Machine-learning estimates, not calculations

formula & case & method & energy gain upon Al_Sn(-1) + Na_Sn(-1) → Al_Sn–Na_Sn(-2) [eV] \\
\hline
rutile SnO2 & Al_Sn-Na_Sn complex & estimated HSE06 & 0.53 \\